Machine-learning estimates, not calculations

- rhombohedral LaAlO3 [R-3c], substitutional aluminum on the lanthanum sublattice next to sulfur substituting for oxygen: surrogate HSE06 binding energy associated with Al_La(0) + S_O(+2) → Al_La–S_O(+2) 1.36 eV
- 2H-MoS2 [P63/mmc], complex of a Zn atom occupying a Mo site and a Li interstitial: estimated HSE06 (remark: shallow levels aren't counted) -1/-2 ionization level above the VBM 0.77 eV
- monoclinic HfO2 [P21/c], P_Hf substitution paired with Ta replacing a Hf atom: estimated HSE06 (remark: shallow levels aren't counted) energy of the -3/-4 transition above the valence band top 5.6 eV
- bixbyite In2O3 [Ia-3], single Li interstitial in the first coordination shell of Re substituting for In: surrogate HSE06 binding energy (positive if they attract) (Re_In(+1) + Li_i(+1) + e⁻ → Re_In–Li_i(+1)) -0.17 eV
- 4H-SiC [P63mc], Bi on Si's site next to Se on C's site: ML-HSE06 energy released by the reaction Bi_Si(-1) + Se_C(0) → Bi_Si–Se_C(-1) 0.73 eV
- CdTe, interstitially diffusing Ru carrying total charge +2, zinc-blende: ML-predicted r2SCAN migration barrier 0.75 eV
- rutile GeO2 [P42/mnm], substitutional As on the Ge site as a nearest neighbour of the Ta-on-Ge substitution: surrogate HSE06 (remark: shallow levels aren't counted) ε(+2/0) above the valence band maximum 3.01 eV
- diamond cubic Si [Fd-3m], Mn interstitial paired with an O_i interstitial: estimated HSE06 fixed-charge binding energy (q = +2) 0.62 eV
- ZrO2 [P42/nmc], interstitial Ga atoms in charge state +3, tetragonal: ML-estimated r2SCAN energy barrier for diffusion (excluding formation) 2.04 eV
- α-Al2O3, Si occupying one O site adjacent to a single Zr atom replacing Al: estimated HSE06 (remark: shallow levels aren't counted) +2/+1 thermodynamic level below the CBM 5.44 eV
- wurtzite AlN, nearest-neighbour pair of Sr substituting for Al and a single Y atom replacing Al: ML-HSE06 equilibrium binding energy at mid-gap -0.04 eV
- β-silicon nitride, silicon-site vacancy paired with a vanadium interstitial: ML-estimated DFT-HSE06 (remark: shallow levels aren't counted) (-/0) acceptor level above the valence band 2.41 eV
- zinc-blende ZnTe, 0 state of the interstitial C atom: ML-HSE06 activation energy for migration 0.87 eV
- rutile SnO2, S atom occupying an O site beside C replacing an O atom: estimated HSE06 (remark: shallow levels aren't counted) E(+6/+4) − E_VBM 1.09 eV
- HfZrO4 [Pc], substitutional Sr on the Hf sublattice paired with Ti replacing a Hf atom, an ordered alloy: estimated HSE06 binding energy (attraction positive) for Sr_Hf(-2) + Ti_Hf(0) → Sr_Hf–Ti_Hf(-2) 0.35 eV
- wurtzite BeO [P63mc], oxygen vacancy next to an extra, interstitial iron atom: surrogate HSE06 reaction energy gain for v_O(-2) + Fe_i(0) → v_O–Fe_i(-2) 3.75 eV
- bulk 2H-WS2, nearest-neighbour pair of a single K interstitial and interstitial S: ML-HSE06 (remark: shallow levels aren't counted) location of ε(+1/0) above the valence band edge 0.94 eV
- cuprite Cu2O, La_Cu-Cr_i pair: ML-predicted HSE06 (remark: shallow levels aren't counted) thermodynamic charge transition level (+1/0) from the valence band 1.59 eV
- 2H-WSe2 [P63/mmc], interstitial H with F occupying one Se site as its nearest neighbour: ML-estimated HSE06 binding energy with pair and constituents neutral 0.99 eV
- alpha-quartz SiO2 [P3221], single Sn atom replacing Si with Te substituting for O as its nearest neighbour: ML-predicted HSE06 pair binding energy at total charge -2 0.96 eV
- cubic BN, nearest-neighbor pair of interstitial manganese and a carbon atom occupying a nitrogen site: surrogate HSE06 binding energy (positive if they attract) (Fermi level at mid-gap) 2.18 eV
- TaC, Nb_C–V_C complex, rock-salt: surrogate r2SCAN diffusion barrier 4.58 eV
- rock-salt MgO, C_Mg-Zr_Mg pair: ML-predicted HSE06 stabilization energy of the pair in C_Mg(-3) + Zr_Mg(0) → C_Mg–Zr_Mg(-3) 3.2 eV
- fluorite-type NiSi2, O on the Si site paired with a Si vacancy: ML-r2SCAN migration barrier 1.79 eV
- beta-Ga2O3 [C2/m], N atom occupying an O site next to a Cl_i interstitial: estimated HSE06 (remark: shallow levels aren't counted) distance of the -1/-2 level below the conduction band 0.06 eV
- germanium, Cu_Ge-N_Ge complex: ML-estimated HSE06 binding energy (positive if they attract) (Cu_Ge(-1) + N_Ge(-1) → Cu_Ge–N_Ge(-2)) 1.3 eV
- alpha-GaN, nearest-neighbor pair of a Na_Ga substitution and Mn substituting for Ga: ML-predicted HSE06 binding energy of the +1 complex 1.35 eV
- Y3Al5O12, interstitial W in charge state +6, garnet: ML-HSE06 migration barrier 1.81 eV
- alpha-SnO [P4/nmm], nearest-neighbor pair of an extra, interstitial H atom and Lu replacing a Sn atom: surrogate HSE06 binding energy with pair and constituents neutral 1.09 eV
- InGaZnO4 [P2/m], 1NN complex of the Hf-on-Ga substitution with one H atom in an interstitial position, an ordered alloy: estimated HSE06 neutral-state association energy -0.14 eV
- zinc-blende InP, Ga on P's site next to interstitial Ni: ML-HSE06 pair binding energy at total charge -2 0.39 eV
- anatase (TiO2), Li_i interstitial beside I replacing an O atom: ML-predicted HSE06 (remark: shallow levels aren't counted) +4/+2 level relative to the VBM 1.18 eV